ML estimates for materials that may not exist:

We ran ML-r2SCAN+rVV10 on amorphous Cu61Ti22Bi17 oxide (remark: a learned potential made the glass) and found that its elastic modulus is 73 GPa.
When a film of Ru₂Si on gallium arsenide (001) is calculated with ML-r²SCAN, the interfacial energy is 1.13 J/m2.
We ran ML-r2SCAN+rVV10 with HSE06 band edges on an aluminum (001) coating on sodium fluoride (001) (rock salt type) and found that its electron injection barrier is 2.99 eV.
We ran ML-HSE06 with spin-orbit coupling where it matters, averaged at 300 K on Nb2AsSe10 (P21212) and found that its HSE06 mean hole effective mass m_h* is 2.89 m0.
When a (011̄5)-oriented rhombohedral RbGdO₂ surface (R3̄m, no. 166) is calculated with ML-r²SCAN, the surface formation energy is 0.64 J/m2.
When a (001)-oriented orthorhombic La₂MgNbCuWO₁₀ surface (P2₁2₁2₁, no. 19) (from the bulk band edges) is calculated with ML-r2SCAN+U, the VBM depth below vacuum is 4.90 eV.
When AgCuP2S6 (R3) is calculated with ML-HSE06, the estimated band gap is 2.66 eV.
When a (100)-oriented cubic MgRh₂In₃ surface (Fd3̄m, no. 227) is calculated with ML-r²SCAN, the CO adsorption energy using the regularized-restored SCAN (r²SCAN) functional is -1.69 eV.